According to an ML model of a dielectric-dependent hybrid+SOC, SrHfO3/LaYO3 on a (001) CaHfO3 substrate (remark: this method failed a lab check) has a barrier height for electrons going from SrHfO3 to LaYO3 of 1.06 eV. At the ML-DFT-r2SCAN level, (Al2O3)0.299(SiO2)0.429(MgO)0.273 glass (remark: a learned potential made the glass) shows a formation energy of -3.01 eV atom⁻¹. According to ML-DFT-r2SCAN, Hf8GeSn7 in Pm has a bulk modulus K of 111 GPa. At the ML-r²SCAN+rVV10 level, SiS3 in C2 shows a hole effective mass m_h* of 1.83 mₑ. According to ML-r²SCAN+rVV10, amorphous Ni41Ti34Al25 oxide (remark: a learned potential made the glass) has a material density of 4.26 g/cm^3. According to ML-r²SCAN+rVV10 with HSE06 band edges, Cu2MgSiS4(010) [Pmn21] deposited on Bi12SiO20(110) [I23] has a barrier height for holes going from Cu2MgSiS4 to Bi12SiO20 of 1.15 eV. At the ML-HSE06+D3 level, MgAg2Se2 in R-3m shows an estimated E_g of 0.99 eV. According to ML-r²SCAN+U, Ba4CoHfO8 in Cmmm has a formation energy per atom of -2.84 eV atom⁻¹. According to ML-r²SCAN+rVV10, amorphous Zn51W49 oxide (remark: a learned potential made the glass) has a material density of 5.88 g/cm^3. According to ML-DFT-r2SCAN, Ti6SiWSe6 in P-3m1 has a formation energy per atom of -1.05 eV atom⁻¹. According to ML-DFT-r2SCAN, TiNa8As4 in Fd-3m has a bulk modulus K of 27.0 GPa. At the ML-r²SCAN+rVV10 level, amorphous Pd68Ta32 oxide (remark: a learned potential made the glass) shows a material density of 6.74 g/cm^3. According to ML-DFT-r2SCAN, RbSrHfSbO6 in F-43m has a hole effective mass m_h* of 2.10 mₑ. At the ML-DD-RSH-CAM level, a substitutional Ca impurity at the Sn site (Ca_Sn) in Sn3P4 in P-43m (remark: further charges may be stable) shows an E(0/-1) - E_VBM of 0.29 eV. At the ML-DFT-r2SCAN level, amorphous tantalum aluminum silicon oxide (Ta0.49Al0.38Si0.13O2.055) (remark: a learned potential made the glass) shows a formation energy of -2.99 eV atom⁻¹. According to ML-r²SCAN+rVV10, amorphous Al64Zn26Ti10 oxide (remark: a learned potential made the glass) has a formation energy of -2.89 eV atom⁻¹. At the ML model of a learned potential level, amorphous AlSiYON (23.5 at.% Al, 13.9 at.% Si, 2.4 at.% Y, 46.9 at.% O and 13.2 at.% N) shows a mass density ρ_m of 2.98 g/cm^3. According to ML-r²SCAN+rVV10, CaNdBi in Pnma has a formation energy per atom of -0.87 eV atom⁻¹. At the ML-r²SCAN+rVV10 with HSE06 band edges level, YF3(010) [Pnma] deposited on MoTe2(0001) [P63/mmc] shows a barrier height for holes going from YF3 to MoTe2 of -5.62 eV. According to ML-DFT-r2SCAN, the (10-10) facet of RaO (radium oxide) in P63/mmc has a γ_surf of 0.45 J m-2. According to ML-DFT-HSE06, CuNbO6P in P21/c has an estimated E_g of 4.00 eV. According to ML-r²SCAN+rVV10 with HSE06 band edges, a vacant H site (Va_H) in C5H5NaClN3O3 in P21212 (remark: further charges may be stable) has an E(0/-1) - E_VBM of 2.24 eV. According to ML-DFT-r2SCAN, SnP3 (tin triphosphide) in Pmmn has a G of 28.0 GPa. According to ML-r²SCAN with HSE06's shift, amorphous tantalum yttrium boron oxide (Ta0.51Y0.4B0.09O2.01) (remark: a learned potential made the glass; this method failed a lab check) has an estimated band gap energy by the Tauc method of 4.95 eV. According to ML-r²SCAN+rVV10, C5H12Cl2O in C2/c has a hole effective mass m_h* of 9.3 mₑ. According to ML-DFT-r2SCAN, Au3Pd on amorphous HfO2 (remark: a learned potential made the glass; this method failed a lab check) has an effective metal work function of 4.98 eV. According to ML-r²SCAN+rVV10, amorphous Ta51Ba24Zr25 oxide (remark: a learned potential made the glass) has a formation energy of -3.31 eV atom⁻¹. At the ML-r²SCAN+rVV10 level, amorphous Bi-Te-O (cation ratio Bi:Te = 76:24) (remark: a learned potential made the glass) shows a material density of 7.76 g/cm^3. According to an ML model of a learned potential, amorphous S-Ge (13 at.% Ge, balance S) has a mass density ρ_m of 2.15 g/cm^3. At the ML-DFT-r2SCAN level, Tc8Ta3La in P3m1 shows a bulk modulus K of 239 GPa. At the ML-DFT-r2SCAN level, CuLaSrN2 in I41/amd shows an estimated E_g of 0.45 eV. At the ML-DFT-r2SCAN level, a (010)-oriented CuBiO2 surface in Pbca shows an ionization potential (IP) of 4.35 eV.